Neural-network predictions (not first-principles results):

ML-DFT (r2SCAN) run on SrYCu₄ (F4̄3m, cubic) finished: formation energy per atom = -0.07 eV atom⁻¹
ML-r2SCAN+rVV10 with HSE06 band edges run on Rb₃Sb (P6₃/mmc, hexagonal), Ba-on-Rb substitution (remark: further charges may be stable) finished: E(0/+1) - E_VBM = 0.58 eV